Wherever a method is named below, the value is a machine-learned estimate of what it would give, not a calculation or measurement. Some random noise has been added.

The ML-predicted DFT-r2SCAN result for the energy of segregation (dopant at the optimal interface site minus dopant in the semiconductor) of the NiSi$_{2}$ (fluorite type)/SiGe(100) heterointerface hosting an interstitial oxygen atom (remark: an idealized interface) is -0.6 eV.
With exchange and correlation described by ML-predicted DFT-r2SCAN, the segregation energy per dopant atom for an interstitial sodium atom where V$_{3}$Si meets SiGe(110) (remark: an idealized interface) is -2.03 eV.
For the manganese interstitial at the interface of Y$_{2}$Au on Si(110) (remark: an idealized interface), the segregation energy (best interface site versus semiconductor bulk, negative values favour pile-up) expected from ML-predicted DFT-r2SCAN is -1.6 eV.
In ML-predicted DFT-r2SCAN, the interface segregation energy (referenced to the dopant inside the semiconductor, negative if the best interface site attracts it) associated with Y$_{3}$Si$_{5}$ (AlB2 type with ordered vacancies) on Ge(100) with an interstitial chromium atom at the interface (remark: an idealized interface) is -2.7 eV.
The predicted segregation energy per atom (most stable interface position minus a position inside the semiconductor) for arsenic substituting for Si at the plane of contact between LaGe (relaxed from COD 7222537) and Si(111) (remark: an idealized interface), using ML-predicted DFT-r2SCAN, is -1.47 eV.
If you need the solute segregation energy (energy with the dopant at its preferred interface site less that with it in the semiconductor) for an extra tungsten atom between lattice sites in the interfacial region of Ca/Si(110) (remark: an idealized interface), ML-predicted DFT-r2SCAN gives -2.3 eV.
Method: ML-predicted DFT-r2SCAN; property: energy of segregation (dopant at the optimal interface site minus dopant in the semiconductor); structure: an interstitial vanadium atom at the junction of Mo$_{3}$Si and Ge(111) (remark: an idealized interface); value: about -3.54 eV.
We report the ML-predicted DFT-r2SCAN segregation energy (energy change on moving the dopant from inside the semiconductor to its most stable interface site) for C$_{49}$-TiSi$_{2}$ (C49) on Ge(100) with a single carbon atom replacing Ge at the interface (remark: an idealized interface) as -0.5 eV.
The ML-predicted DFT-r2SCAN segregation energy (final minus initial energy as the dopant leaves the semiconductor interior for the best interface site) for Ca on Si(111) with an interstitial fluorine atom at the interface (remark: an idealized interface) is -2.9 eV.
Turning to silicon on a host lattice site at the boundary between Ge(100) and a film of TiAl$_{3}$ (remark: an idealized interface), the ML-predicted DFT-r2SCAN dopant segregation energy amounts to about 0.0 eV.
According to ML-predicted DFT-r2SCAN, the segregation energy (energy change on moving the dopant from inside the semiconductor to its most stable interface site) for the silicon-on-Ge substitution where Hf$_{3}$Si$_{2}$ (U3Si2 type) meets Ge(111) (remark: an idealized interface) equals 0.2 eV.
